crystal & space group & case & method & remark & result \\
\hline
tetragonal Li$_{2}$BaAsP & I4mm & P vacancy ($\mathrm{V_{P}}$), in the growth that favours it most & ML-r2SCAN+rVV10 with HSE06 band edges & further charges may be stable & midgap formation energy 0.8 eV \\
orthorhombic Zr$_{2}$IrRhAl$_{4}$ intermetallic & Amm2 & - & ML-r²SCAN & - & plasma frequency ω$_{p}$ 3.8 eV \\
Ga$_{12}$Ge$_{21}$Sb$_{12}$Te$_{55}$ glass & - & - & an ML model of a learned potential & - & mass density 5.5 g/cc \\
orthorhombic yttrium zirconium silicide YZrSi$_{2}$ (001) & Amm2 & - & ML-r²SCAN & - & work function Φ 2.7 eV \\
hexagonal Ru$_{3}$Pt intermetallic & P$\bar{6}$m2 & - & ML-r²SCAN & - & shear modulus 148 GPa \\
Ga$_{6}$Ge$_{9}$Te$_{85}$ glass & - & - & ML-r2SCAN+D3 & a learned potential made the glass & formation energy E$_{f}$ 0.0 eV per atom \\
KBa2Nb4Si2N11 & P4bm & (110) surface & ML-r²SCAN & - & valence band maximum below the vacuum level 3.3 eV \\
MgSc2ZrO6 & C2/m & neutral O vacancy, O-rich & ML-r2SCAN+rVV10 & - & energy of formation 6.8 eV \\